These calculated values have been blurred a little, so none is exact

m-HfO2, O(i)-Zr(Hf) complex / approximate hybrid DFT (HSE06) / binding energy (positive if they attract) (between neutral defects): -0.01 eV
alpha-quartz SiO2 (P3221), Ga on Si's site next to Ga on Si's site / approximate hybrid DFT (HSE06) / transition level below conduction band (-1/-2): 4.36 eV
4H-SiC, Sc(Si)-Sc(Si) complex / approximate hybrid DFT (HSE06) / transition level below conduction band (0/-1): 2.39 eV